formula, symmetry, method, K0 [GPa]
La2VSnTe3, I4_1/amd, ML-r²SCAN+rVV10, 55